# Estimates from a network trained on simulations for possibly hypothetical materials (not simulated directly)

At the ML-r2SCAN+rVV10 level, the Ta (110)/lithiophosphate-type Li3PO4 (010) interface (remark: this method failed a lab check) shows a work of separation of 0.8 J/m².